Approximate values: calculated results with some random noise added.

If approximate r2SCAN+rVV10 with HSE06 band edges is used for an orthorhombic V2MoO8(010)/cubic PbTiO3(110) heterostructure, the resulting conduction offset (film less substrate) is -1.5 eV.
What does approximate r2SCAN+rVV10 with HSE06 band edges give for the conduction offset (film less substrate) of an orthorhombic K2S3(010)/4H SiC(11-20) heterostructure? -1.0 eV.
Note that the approximate r2SCAN+rVV10 with HSE06 band edges conduction offset (film less substrate) for an orthorhombic Al2TiO5(010)/cubic ZnSe(110) heterostructure is -0.05 eV.
Density functional theory with approximate r2SCAN+rVV10 with HSE06 band edges puts the conduction offset (film less substrate) for a tetragonal AgGaS2(110)/SiO2(101) [P41212] heterostructure at about -2.3 eV.
What does approximate r2SCAN+rVV10 with HSE06 band edges give for the conduction offset (film less substrate) of Fm-3m SrTe(100) on P63/mmc MoS2(0001)? 1.4 eV.
Question: For an aragonite-type LaBO3(011)/monoclinic NiPS3(001) heterostructure, what is the conduction offset (film less substrate) in approximate r2SCAN+rVV10 with HSE06 band edges? Answer: about 4.48 eV.
